Neural-network predictions for known or invented materials (not first-principles results).

ML-r2SCAN predicts that Ga3Si7 [C2/m] has a longitudinal sound velocity of 6.44 km/s.

ML-r2SCAN+U+rVV10 predicts that C3H4FeS5 [Pc] has a longitudinal sound velocity of 3.62 km/s.

ML-r2SCAN gives Sc(TeO4)F [P-1] a longitudinal sound velocity of 5.01 km/s.

ML-r2SCAN+rVV10 gives NiP5S7 [Pbcn] a longitudinal sound velocity of 3.85 km/s.

ML-r2SCAN predicts that C15 Au2Bi has a longitudinal sound velocity of 3.05 km/s.

ML-r2SCAN predicts that Sr2ZnNaO6 [Fm-3m] has a longitudinal sound velocity of 5.64 km/s.

ML-r2SCAN predicts that MnNiIrPtRh [P1] has a longitudinal sound velocity of 5.00 km/s.

ML-r2SCAN gives Ba3Tb6Cr5Co12B4 [R3m] a longitudinal sound velocity of 3.85 km/s.

ML-r2SCAN gives Ni2BHC3 [R-3m] a longitudinal sound velocity of 7.35 km/s.

ML-r2SCAN gives KNpO2(OH)2 [P212121] a longitudinal sound velocity of 3.66 km/s.

ML-r2SCAN predicts that Sc2PdGeSi [C2/m] has a longitudinal sound velocity of 6.00 km/s.

ML-r2SCAN gives CaFe5 [P6/mmm] a longitudinal sound velocity of 5.34 km/s.